{"compound": "amorphous (ZrO2)0.492(HfO2)0.366(SiO2)0.094(Al2O3)0.047", "method": "ML-r²SCAN+rVV10", "remark": "a learned potential made the glass", "formation energy [eV atom⁻¹]": -3.6}